Neural-network predictions for real and hypothetical materials (not simulated directly):

| formula | functional | remark | valence band offset E$_v$(first layer) − E$_v$(second layer) [eV] |
|---|---|---|---|
| GaSb$_{0.125}$As$_{0.875}$/Ga$_{0.8125}$Al$_{0.1875}$As heterojunction on a (001) In$_{0.8125}$Ga$_{0.1875}$P substrate | ML-HSE06 with spin–orbit coupling | this method failed a lab check | 0.2 |